crystal, space group, method, remark, result
Zr6MnMg5, Immm, ML-DFT-r2SCAN, -, rigidity modulus 33.1 GPa
RbSrBiF₁₀, P1̄, ML-DFT-r2SCAN, -, total (electronic + ionic) dielectric constant 7.0
C₁₈H₁₂RuN₂O₄, P1̄, ML-DFT-HSE06, -, predicted bandgap 2.83 eV
Sr₃SnSe₃S, R3m, ML-r²SCAN and r²SCAN+rVV10, -, total (electronic + ionic) dielectric constant 23.6
I4/mmm SrGa4(103) on Fm-3m Na2S(111), -, ML-r²SCAN+rVV10 with HSE06 band edges, this method failed a lab check, Schottky barrier to the conduction band 0.89 eV
tantalum (110)/yttrium disilicate (110) (thortveitite type), -, ML-r²SCAN+rVV10 with HSE06 band edges, -, Schottky barrier to the conduction band 1.84 eV
La4Ga2C9N18, P21, ML-DFT-HSE06, -, predicted bandgap 4.56 eV
(210)-oriented RuOs₂IrB₆ surface, Pmn2₁, ML-RPBE, -, energy of oxygen adsorption with the revised Perdew–Burke–Ernzerhof (RPBE) functional -0.50 eV